Estimates, from a fitted model

# ML-estimated elastic stiffness c_11 [GPa]; ML-estimated enthalpy of formation ΔH_f [eV/at.]; ML-estimated atomic volume [Å³]; ML-estimated rigidity modulus [GPa]
RbFe3F7: 113 -2.6 13.80 28.5
GaBrO4 (P3121): 54 -0.69 15.17 16.6
Rb2AgBiCl6: 43.1 -1.5 30.5 8.8
Zn0.74Fe0.18Mg0.08Al1.84Cr0.16O4 (No. 227): 285 -3.0 9.62 99
Ce0.61Gd0.39 (No. 166): 41.9 -0.08 33.8 16.0
Si0.9Pt0.1C: 422 -0.28 10.94 154
Ca2FeGaN3: 177 -0.8 14.09 54
Co2O: 218 -0.69 10.38 45.2
AlIn4As5: 89 -0.36 26.6 30.9
Cd2CoN4: 147 0.28 13.92 37.2
ZnSn: 79 -0.02 21.8 18.5
Cu3Sb7: 107 -0.03 23.9 29.7
NbMn: 286 -0.14 14.40 90
MgSi: 118 -0.10 19.13 39.5
Tl2RuF6: 41.1 -2.0 16.53 11.2
SeF6: 8.9 -1.6 14.77 4.27
TaSn5Co: 155 -0.12 21.0 48.1
LaCo4Sb12: 183 -0.28 22.6 60
BeGaI5: 22.5 -0.62 37.8 8.1
Nb11Ge3C2: 330 -0.51 15.63 107
Fe2.2Ni0.8 (No. 225): 154 -0.01 12.07 59
CaTlF3: 94 -3.2 17.35 24.6
AlCo0.2Ni0.8 (No. 221): 222 -0.63 12.02 78
Li3NbSb4F28: 33.0 -2.7 13.62 15.3